compound & space group & functional & result \\
\hline
Al$_6$Cu$_6$OSi$_2$ & P4/mmm & ML-DFT-r2SCAN & VLT (10 nm film) 18.6 % \\
Cr$_4$SnTe$_8$ & R-3m & ML-DFT-r2SCAN & ν 0.270 \\